Estimates, from a fitted model

Columns: ML-estimated band gap [electron volts]; ML-estimated total thermal conductivity [W/(cm K)]
Lu₃BiB₄O₁₂ | 3.9 0.026
Mn₃SeO₆ | 3.0 0.022
Ag₂Rb₂SiS₄ | 3.1 0.0048
Cl0.2F0.8Na | 9.2 0.071
S2Ru0.84Ir0.16 | 1.3 0.14
Ag₄Zn₉K₈Se₁₅ | 2.4 0.009
PdHg₂Sn₂Cu₄Se₉ | 0.58 0.012
NaYbTe2 (Fm-3m) | 1.5 0.013